Surrogate-model predictions

| crystal | system | theory | association energy for In_Hf(-1) + Si_Hf(-1) → In_Hf–Si_Hf(-2) [eV] |
|---|---|---|---|
| polar orthorhombic HfO2 | In on the Hf sublattice paired with Si on the Hf sublattice at nearest-neighbour distance | ML-HSE06 | 0.12 |